Machine-learning estimates, not calculations

diamond cubic Si in Fd-3m, Zn on Si's site next to interstitial N by ML-predicted HSE06 (remark: shallow levels aren't counted) -> donor level (+/0) below Ec 0.86 eV
bixbyite In2O3 in Ia-3, Ca on In's site next to Zr on In's site by surrogate HSE06 -> binding energy for neutral defects (positive means attraction) 2.53 eV
rock-salt MgO, cadmium-oxygen pair (Cd_Mg–Oᵢ) by ML-estimated HSE06 -> binding energy for Cd_Mg[+] + Oᵢ[+] ⇌ (Cd_Mg–Oᵢ)[2+] (positive means attraction) -0.14 eV
3C-SiC, chlorine-hydrogen pair (Clᵢ–Hᵢ) by ML-estimated HSE06 -> binding energy for neutral defects (positive means attraction) 2.5 eV
α-Al2O3 in R-3c, Li on Al's site next to interstitial K by ML-HSE06 -> binding energy for Li_Al[2−] + Kᵢ[+] ⇌ (Li_Al–Kᵢ)[−] (positive means attraction) 1.49 eV
wurtzite GaN in P6₃mc, hexagonal, potassium-oxygen pair (K_Ga–O_N) by ML-HSE06 -> binding energy for neutral defects (positive means attraction) 3.77 eV
monoclinic HfO₂ in P2₁/c, monoclinic, boron-lithium pair (B_Hf–Li_Hf) by ML-predicted HSE06 (remark: shallow levels aren't counted) -> donor level (+/0) above Ev 0.69 eV
wurtzite AlN, chromium-lithium pair (Crᵢ–Liᵢ) by estimated HSE06 -> binding energy for Crᵢ[+] + Liᵢ[+] ⇌ (Crᵢ–Liᵢ)[2+] (positive means attraction) -0.28 eV
A-La₂O₃, nickel-silicon pair (Ni_La–Si_La) by estimated HSE06 (remark: shallow levels aren't counted) -> transition level (2−/4−) above Ev 4.84 eV
ZrSiO4 in I41/amd, C on O's site next to La on Si's site by ML-HSE06 -> binding energy for EF at midgap (positive means attraction) 1.91 eV
monoclinic Ga₂O₃, barium-sodium pair (Ba_Ga–Na_Ga) by ML-HSE06 (remark: shallow levels aren't counted) -> donor level (+/0) above Ev 1.3 eV
Ga1 In1 O4 Zn1 in P2/m, monoclinic, silver-cadmium pair (Ag_Ga–Cd_Zn), long-range-ordered alloy by estimated HSE06 (remark: shallow levels aren't counted) -> double acceptor level (−/2−) above Ev 1.54 eV